Estimates, from a fitted model

Columns: ML-estimated bandgap [electron volts]; ML-estimated bulk modulus [GPa]
Cd₂Cu₂SnS₅ (C2/m, No. 12) | 1.39, 59
Rb5TiP3Se12 | 1.55, 15
Sm₃Fe₅O₁₂ | 1.91, 160
SrSiAs2 | 1.44, 51
Ta₂Tl₃AgSe₁₂ | 1.06, 26
Cs₂LiSb | 1.33, 13
LiCuBr₃ | 2.02, 15
Cd₀.₃₆Zn₀.₆₄S₀.₅Se₀.₅ (P6₃mc, No. 186) | 2.59, 65
Cs₃InCl₆ | 4.89, 14
Na3Al2AsS11 (Cc) | 2.59, 21
CsPbI₀.₆₁Br₂.₃₉ | 2.28, 14
Cs₂Ti₀.₇₇Pb₀.₂₃I₆ | 1.01, 11
AgGdHfS₄ | 1.86, 72
CeS₀.₉₂O₀.₀₈F (P4/nmm, No. 129) | 2.07, 100
Co₃AgBiSe₅ | 0.49, 63
SrTe₂O₅ | 3.83, 35